Machine-learning estimates, not calculations

formula & method & remark & interfacial work of separation [J m-2] \\
\hline
orthorhombic Hf$_{3}$AlN(021)/monoclinic Ta$_{2}$O$_{5}$(110) junction & ML-r²SCAN+rVV10 & this method failed a lab check: work of separation & 2.24 \\